Predictions of a model fitted to DFT for materials that may not exist

[ML-HSE06+SOC] InxAl1−xP (x = 0.6875)/ZnS1−xSex (x = 0.1875) on a (001) AlAs0.8125Sb0.1875 substrate (remark: this method failed a lab check): valence band offset (first layer relative to the second layer) = 0.45 eV
[ML-HSE06+SOC] Si1−xGex (x = 0.40625)/Ge on a (001) Si0.625Ge0.375 substrate (remark: this method failed a lab check): valence band offset (first layer relative to the second layer) = -0.63 eV
[ML-HSE06+SOC] In0.3125Ga0.6875As0.25Sb0.75/InAs on a (110) GaSb substrate (remark: this method failed a lab check): valence band offset (first layer relative to the second layer) = 0.53 eV
[ML-HSE06+SOC] InAs/InxAl1−xAs (x = 0.625) on a (001) GaSb substrate (remark: this method failed a lab check): valence band offset (first layer relative to the second layer) = 0.06 eV
[ML-HSE06+SOC] Zn0.625Mg0.375S/Al0.4375Ga0.5625As on Zn0.75Cd0.25Se(001) (remark: this method failed a lab check): valence band offset (first layer relative to the second layer) = -1.57 eV
[ML-HSE06+SOC] InxGa1−xSb (x = 0.25)/AlxGa1−xSb (x = 0.875) on a (110) In0.4375Ga0.5625As substrate (remark: this method failed a lab check): valence band offset (first layer relative to the second layer) = 0.49 eV
[ML-HSE06+SOC] InxAl1−xAs (x = 0.6875)/MgSe on a (001) InP0.75Sb0.25 substrate (remark: this method failed a lab check): valence band offset (first layer relative to the second layer) = 1.66 eV
[ML-HSE06+SOC] In0.0625Al0.5Ga0.4375N/GaN on a (0001) GaN substrate (remark: this method failed a lab check): valence band offset (first layer relative to the second layer) = -0.27 eV
[ML-HSE06+SOC] Si1−xGex (x = 0.375)/Si1−xGex (x = 0.46875) on a (001) Si0.75Ge0.25 substrate (remark: this method failed a lab check): valence band offset (first layer relative to the second layer) = -0.09 eV
[ML-HSE06+SOC] GaSb/InP1−xSbx (x = 0.5) on a (001) Al0.875Ga0.125Sb substrate (remark: this method failed a lab check): valence band offset (first layer relative to the second layer) = 0.34 eV
[ML-HSE06+SOC] In0.125Al0.1875Ga0.6875As0.5625P0.4375/InxAl1−xP (x = 0.25) on a (001) GaAs substrate (remark: this method failed a lab check): valence band offset (first layer relative to the second layer) = 0.56 eV
[ML-HSE06+SOC] In0.125Al0.3125Ga0.5625As/InAs on a (001) GaSb substrate (remark: this method failed a lab check): valence band offset (first layer relative to the second layer) = 0.15 eV
[ML-HSE06+SOC] ZnxCd1−xSe (x = 0.6875)/Al0.625Ga0.375As0.3125P0.6875 on a (001) GaAs substrate (remark: this method failed a lab check): valence band offset (first layer relative to the second layer) = -0.29 eV
[ML-HSE06+SOC] In0.5625Ga0.4375As/Ge on Ge(001) (remark: this method failed a lab check): valence band offset (first layer relative to the second layer) = -0.33 eV
[ML-HSE06+SOC] In0.375Ga0.625As0.8125Sb0.1875/In0.5625Al0.4375As on InP(001) (remark: this method failed a lab check): valence band offset (first layer relative to the second layer) = 0.45 eV
[ML-HSE06+SOC] Zn0.5Cd0.5Se/Hg0.3125Mg0.6875Se on InP(001) (remark: this method failed a lab check): valence band offset (first layer relative to the second layer) = 0.20 eV
[ML-HSE06+SOC] ZnxCd1−xSe (x = 0.4375)/InxGa1−xAs (x = 0.625) on a (001) InP substrate (remark: this method failed a lab check): valence band offset (first layer relative to the second layer) = -0.84 eV
[ML-HSE06+SOC] MgxZn1−xO (x = 0.25)/InxGa1−xN (x = 0.1875) on a (0001) GaN substrate (remark: this method failed a lab check): valence band offset (first layer relative to the second layer) = -0.32 eV
[ML-HSE06+SOC] In0.0625Al0.9375As0.5P0.5/InxAl1−xAs (x = 0.25) on a (001) GaP substrate (remark: this method failed a lab check): valence band offset (first layer relative to the second layer) = -0.50 eV
[ML-HSE06+SOC] Zn0.1875Mg0.8125S0.75Te0.25/AlAs1−xPx (x = 0.4375) on a (001) InP substrate (remark: this method failed a lab check): valence band offset (first layer relative to the second layer) = -0.75 eV
[ML-HSE06+SOC] CdS0.25Te0.75/CdTe on CdS0.25Te0.75(001) (remark: this method failed a lab check): valence band offset (first layer relative to the second layer) = -0.20 eV
[ML-HSE06+SOC] AlSb/InAs1−xSbx (x = 0.1875) on a (001) ZnTe substrate (remark: this method failed a lab check): valence band offset (first layer relative to the second layer) = 0.00 eV
[ML-HSE06+SOC] In0.25Ga0.75As0.4375P0.5625/InxAl1−xAs (x = 0.4375) on a (001) Al0.5Ga0.5As substrate (remark: this method failed a lab check): valence band offset (first layer relative to the second layer) = -0.07 eV
[ML-HSE06+SOC] ZnO/In0.3125Al0.4375Ga0.25N on a (0001) GaN substrate (remark: this method failed a lab check): valence band offset (first layer relative to the second layer) = 0.03 eV